Task: estimate the ML-hybrid DFT (HSE06) result for CsTlMoI2Cl4 in R3m.
Answer: estimated band gap E_g 0.92 eV

Task: estimate the ML-DFT-PBEsol result for the Hf-Mn-Ir compound HfMnIr in Pnma.
Answer: electrical resistivity at 300 K 89 micro-ohm cm

Q: What does ML-DFT (r2SCAN) give for TiV5 in P-1?
A: The incompressibility is 137 GPa.

Task: estimate the ML-r²SCAN+D3 result for amorphous Te21Si79 (remark: a learned potential made the glass).
Answer: energy of formation (E_form) -0.13 eV per atom

Q: What does ML-DFT-PBEsol give for Sc12Co6Ge (scandium cobalt germanide) in Im-3?
A: The estimated band gap E_g is 0.00 eV.

Q: What does ML-r²SCAN+rVV10 give for amorphous Sb46Si22Te32 (remark: a learned potential made the glass)?
A: The formation energy relative to the pure elements is 0.09 eV per atom.

Q: What does ML-r²SCAN with HSE06 band edges give for AlP(110) contacted by V3Pt (remark: this method failed a lab check)?
A: The φ_Bn is 0.67 eV.

Q: What does ML-r²SCAN+rVV10 give for a (100)-oriented surface of Pa-Bi compound PaBi in Fm-3m?
A: The WF is 3.64 eV.

Q: What does ML-r²SCAN+rVV10 give for La3Sc3Si4Bi9 in I4/mmm?
A: The estimated band gap E_g is 0.00 eV.

Q: What does ML-r²SCAN+rVV10 with HSE06 band edges give for C at the P position in InP (indium phosphide) in F-43m (remark: further charges may be stable)?
A: The (0/1-) level relative to the valence band maximum is 0.05 eV.

Task: estimate the ML-r²SCAN+rVV10 result for the (0001) surface of K10In8Bi3P18 in P-62m.
Answer: γ_surf 0.44 J m-2

Q: What does ML-r²SCAN+rVV10 give for a (10-11)-oriented surface of KSrYH6 (potassium strontium yttrium hydride) in P-6m2?
A: The γ_surf is 0.59 J m-2.

Q: What does an ML model of a learned potential give for amorphous Si6As36Se28S30 (at.%)?
A: The mass density ρ_m is 3.41 g/cc.

Q: What does ML-DFT (r2SCAN) give for Zn7Se8S in P6_3mc?
A: The mean linear CTE at 300 K is 8.0 10⁻⁶/K.

Q: What does ML-DFT (r2SCAN) give for a film of largely disordered ZrMo on ZrO2, with 4.5 interfacial O atoms per nm² (remark: a learned potential made the glass)?
A: The unrelaxed work of separation is 3.92 J m-2.

Task: estimate the ML-r²SCAN+rVV10 result for the Th-Sc-Hg compound Th2Sc2Hg in Cmmm.
Answer: formation energy -0.15 eV per atom

Task: estimate the ML-DFT (r2SCAN) result for Ba9Sr3Mg4Ge4N16 in P-1.
Answer: effective mass of electrons 0.51 m_e

Q: What does ML-DFT (r2SCAN) give for a film of Lu3Ni on HfO2 (remark: a learned potential made the glass; this method failed a lab check)?
A: The EWF is 3.30 eV.

Task: estimate the ML-DFT (r2SCAN) result for a film of Mo3Ni on HfO2 (remark: a learned potential made the glass).
Answer: unrelaxed work of separation 2.60 J m-2

Task: estimate the ML-DFT (r2SCAN) result for Nb2Ta4Zn3N3 (niobium tantalum zinc nitride) in C2/c.
Answer: intraband plasma frequency 2.95 eV

Q: What does ML-DFT (r2SCAN) give for a (0001)-oriented surface of Mg3Ga2Se6 (magnesium gallium selenide) in P-3m1?
A: The valence band maximum below the vacuum level is 5.24 eV.

Task: estimate the ML-r²SCAN+rVV10 result for Cs8SiP7Au8 in Pmmn.
Answer: m_h* 1.43 m_e

Q: What does ML-r²SCAN+D3 give for amorphous Te77Se23 (at.%) (remark: a learned potential made the glass)?
A: The energy of formation (E_form) is 0.10 eV per atom.

Q: What does ML-r²SCAN with HSE06's shift give for amorphous Si48B30Ca22 oxide (remark: a learned potential made the glass; this method failed a lab check)?
A: The estimated band gap energy by the Tauc method is 6.96 eV.

Q: What does ML-r²SCAN+rVV10 with HSE06 band edges give for the LiYF4(101) (scheelite type)/Ru(0001) interface?
A: The φ_Bn is 4.27 eV.

Q: What does ML-r²SCAN+rVV10 with HSE06 band edges give for F-43m BP(110) on R-3m LaCuO2(01-12)?
A: The valence band lineup (BP measured from LaCuO2) is 1.11 eV.

Task: estimate the ML model of the study of adsorption in HSE06+D4 (starting from r²SCAN+rVV10's structures) result for the (131) surface of Sr2Hf2ThS8 in Cmcm.
Answer: HSE06-D4 adsorption energy of CO -0.72 eV

Task: estimate the ML-DFT (r2SCAN) result for InGaAs2(110) contacted by WGe2.
Answer: γ_int 1.21 J m-2

Q: What does ML-DFT (r2SCAN) give for Hf2ON2 in Ibca?
A: The G is 107 GPa.

Q: What does ML-HSE06+SOC give for the interface of In0.875Ga0.125Sb with In0.625Al0.375Sb on InAs(001) (remark: this method failed a lab check)?
A: The conduction band lineup (In0.625Al0.375Sb measured from In0.875Ga0.125Sb) is 0.43 eV.

Q: What does ML-r²SCAN with HSE06's shift give for amorphous Al0.75Hf0.25O0.76N0.58 (remark: a learned potential made the glass; this method failed a lab check)?
A: The estimated band gap energy by the Tauc method is 4.09 eV.

Q: What does ML-DFT (r2SCAN) give for Ca4Ta6O19 (calcium tantalum oxide) in I23?
A: The ε(0) is 40.1.